# A fitted model's guesses for possibly hypothetical materials (not simulated directly)

When molybdenum selenide (Mo₁₅Se₁₉) (space group P6₃/m) is calculated with ML-r2SCAN+rVV10, the modulus of rigidity is 17.9 GPa.